Machine-learning estimates, not calculations

Compound; Functional; Remark; Work of separation (WoS) [J/m^2]
NbIr(100) (P4/mmm) grown on Cu2ZnSiTe4(001) (I-42m); surrogate r²SCAN+rVV10; this method failed a lab check: work of separation; 2.14
Fd-3m HfW2(111) on Fm-3m Li2O(111); surrogate r²SCAN+rVV10; this method failed a lab check: work of separation; 1.76
Pd4Se(100) (P-42_1c) grown on LuRh2(110) (Fd-3m); surrogate r²SCAN+rVV10; -; 3.97
YGa2(0001) (P6/mmm) grown on SrMg2Sb2(0001) (P-3m1); surrogate r²SCAN+rVV10; this method failed a lab check: work of separation; 1.36